## non-crystalline H37Hf56O7 (2.170 g/cc)
ML-r2SCAN+rVV10 results
remark: a learned potential made the glass
formation energy per atom (E_form): -0.68 eV/atom